Within ML-r²SCAN+rVV10, Na(100) deposited on MgGeP₂(110) (remark: this method failed a lab check) is found to have a work of separation of 1.02 J/m2.
Within ML-r2SCAN meta-GGA, Ac₆La₉Y₅N₂₀ (space group No. 1) is found to have a total (electronic + ionic) dielectric constant of 88.
Within ML-BEEF-vdW, on RPBE's structures, a (101̄1)-oriented Ti₅Mn₁₆V₂GaRh₂ surface (space group No. 187) is found to have an OH adsorption energy (BEEF-vdW) of -1.78 eV.
Ba₄ThMo₂O₁₂ (space group No. 119) was studied in ML-r2SCAN meta-GGA, where its predicted bandgap energy equals 2.87 eV.
Within ML-r2SCAN meta-GGA, H and Si on each other's sites in Si2H2Se3 (space group P61) (charge: 0) is found to have an antisite pair formation energy (nearby sites) of 2.38 eV.
Within ML-r²SCAN+rVV10, La₃CaCl₃ (space group No. 214) is found to have a formation energy from the elements of -1.71 eV/atom.
NbPt2 on AlN(000-1) was studied in ML-r2SCAN meta-GGA, where its specific interfacial energy equals 2.37 J/m2.
SrHf2InBiO8 (space group R-3) was studied in ML-r2SCAN meta-GGA, where its conduction-band effective mass equals 1.38 m₀.
Zr₃In₃Fe₃Po₄Te₁₁ (space group No. 5) was studied in ML-HSE06 hybrid DFT, where its predicted bandgap energy equals 0.40 eV.
Within ML-r2SCAN meta-GGA, a (110)-oriented Mn₂V₃Cr₃Pt₁₉Rh surface (space group No. 139) is found to have an electron work function of 5.00 eV.
Within ML-r²SCAN+D3, amorphous gallium-silicon-selenium (10 at.% Ga, 15 at.% Si and 75 at.% Se) (remark: a learned potential made the glass) is found to have a formation energy per atom of -0.28 eV/atom.
Sb₃N₅ (space group No. 12) was studied in ML-r2SCAN meta-GGA, where its modulus of elasticity in shear equals 48.9 GPa.
Within ML-r2SCAN meta-GGA, Zr15InIr21Au3 (space group P4/mmm) is found to have a predicted bandgap energy of 0.00 eV.
Within ML-r²SCAN+rVV10 with HSE06 band edges, the 1L-PtSe₂/ZrSiTe interface (remark: this method failed a lab check) is found to have a Φ_Bn of 0.95 eV.
a (010)-oriented Ba₃Se₄ surface (space group No. 43) (from the bulk band edges) was studied in ML-HSE06 hybrid DFT, where its E_vac − E_VBM equals 4.53 eV.
Within ML-r²SCAN+rVV10 with HSE06 band edges, SnO₂(101) (rutile structure) with a Ni(001) overlayer is found to have a Φ_Bn of 0.01 eV.
amorphous Ti₁₆Sc₁₆Ba₆.₁O₆₂ was studied in ML-r²SCAN+rVV10 (remark: a learned potential made the glass), where its volumetric mass density equals 4.20 g/cc.
Cu(111) on a NaHF₂(112̄0) substrate was studied in ML-r²SCAN+rVV10 with HSE06 band edges (remark: this method failed a lab check), where its Φ_Bn equals 3.57 eV.
V_S⁰ in CaCdHf₂S₆ (space group No. 146) (sulfur chemical potential at its upper limit) was studied in ML-r2SCAN meta-GGA, where its E_f equals 3.62 eV.
Within ML-r²SCAN+U, La₃Co₆Si₃O₁₇ (space group No. 194) is found to have an effective hole mass of 10.4 m₀.
Within ML-r²SCAN+rVV10, Hf5Cu6Ni3Rh6 (space group R-3m) is found to have a modulus of elasticity in shear of 74 GPa.
the AlAs₀.₇₅Sb₀.₂₅/Si₀.₃₄₃₇₅Ge₀.₆₅₆₂₅ heterojunction on a (110) GaAs substrate was studied in ML-HSE06 with spin–orbit coupling (remark: this method failed a lab check), where its ΔE_v (first layer relative to the second layer) equals -0.47 eV.
amorphous germanium-silicon-arsenic-selenium-sulfur (9 at.% Ge, 12 at.% Si, 35 at.% As, 11 at.% Se and 33 at.% S) was studied in ML-r²SCAN+D3 (remark: a learned potential made the glass), where its formation energy per atom equals -0.20 eV/atom.
Within ML-r2SCAN meta-GGA, LiSnClBr₂ (space group No. 11) is found to have a conduction-band effective mass of 0.72 m₀.